These calculated values have been blurred a little, so none is exact

| Formula | Space group | System | Theory | Remark | Result |
|---|---|---|---|---|---|
| monoclinic HfO2 | P21/c | La on Hf's site next to Lu on Hf's site | approximate HSE | the host may rearrange around La_Hf–Lu_Hf(+2); the host may rearrange around La_Hf–Lu_Hf(+1) | (2+/+) defect level above the top of the valence band 0.29 eV |
| 4H-SiC | P6₃mc, hexagonal | nearest-neighbor Si(C)–Oᵢ pair | approximate HSE | - | binding energy Eb for EF at the CBM (positive = bound) -0.08 eV |